Surrogate-model predictions

[ML-predicted r2SCAN+rVV10] P4/nmm NdSF(001) on Pbam Ca2SnO4(010): separation work = 1 J/m2
[ML-predicted r2SCAN+rVV10] RhSi(111)/CaF2(111) interface (remark: this method failed a lab check: work of separation): separation work = 0.8 J/m2
[ML-predicted r2SCAN+rVV10] V3Sb(100)/NbB(010) interface: separation work = 4.5 J/m2
[ML-predicted r2SCAN+rVV10] ErSb(100)/PrB6(111) interface: separation work = 1.1 J/m2
[ML-predicted r2SCAN+rVV10] Pd2B(010)/HoHg(110) interface: separation work = 2.9 J/m2
[ML-predicted r2SCAN+rVV10] Os(0001)–V-terminated V2AlC(0001) interface (remark: this method has passed no lab check, and failed one on pairs that react): ideal work of separation (W_sep) = 6.2 J/m2
[ML-predicted r2SCAN+rVV10] TiPtGe(110)/GaSb(100) interface: separation work = 2 J/m2
[ML-predicted r2SCAN+rVV10] cubic TaN(100)/Mo3B2(201) interface: separation work = 3.4 J/m2